Ir1 Nb3 Ni3 Pt11 [Ima2] was studied in ML-r²SCAN, where its stiffness coefficient c44 equals 111.7 GPa.

Within ML-r²SCAN, Ge5 N1 Sn4 [Immm] is found to have a stiffness coefficient c44 of 25.4 GPa.

Within ML-r²SCAN+U+rVV10, aluminium oxyfluoride [P3m1] is found to have a stiffness coefficient c44 of 30.4 GPa.

Within ML-r²SCAN, La9AlSn2 [P4/mmm] is found to have a stiffness coefficient c44 of 28.8 GPa.

Within ML-r²SCAN, Ga3 La5 Mo5 Ti3 [P4₂/mcm] is found to have a stiffness coefficient c44 of 25.9 GPa.

Ca7Sb2Bi2 [Cmmm] was studied in ML-r²SCAN, where its stiffness coefficient c44 equals 19.2 GPa.

Within ML-r²SCAN, Bi2 Nb2 Sc1 Sn1 [Fddd] is found to have a stiffness coefficient c44 of 48.3 GPa.

Within ML-r²SCAN, Ba4 Mg2 Sr3 [C2/m] is found to have a stiffness coefficient c44 of 6.6 GPa.

Pd4 Si4 Zr3 [P6̄2m] was studied in ML-r²SCAN, where its stiffness coefficient c44 equals 93.3 GPa.

C6H8Cl2N4S2 [P21/c] was studied in ML-r²SCAN+rVV10, where its stiffness coefficient c44 equals 10.1 GPa.

Within ML-r²SCAN, Cu5 Zr3 [R3̄m] is found to have a stiffness coefficient c44 of 37.6 GPa.

Ca2 O8 Pd3 [C2/m] was studied in ML-r²SCAN, where its stiffness coefficient c44 equals 63.6 GPa.